Neural-network predictions:

compound & symmetry & theory & remark & result \\
\hline
Y₇Co₄InGe₁₂ & P4/m & ML-DFT (r2SCAN) & - & Drude plasma energy ħΩ_p 2.40 eV \\
PtSb(10-11)/Sr₃As₄(010) stack & - & ML-r2SCAN+rVV10 with HSE06 band edges & this method failed a lab check & Schottky barrier to the conduction band 0.54 eV \\
amorphous Ga46In42Zn12 oxide & - & ML-DFT (r2SCAN) & a learned potential made the glass & zero-frequency dielectric constant 13.8 \\
SrCo4B4 & P42/n & ML-DFT (r2SCAN) & - & Drude plasma energy ħΩ_p 1.93 eV \\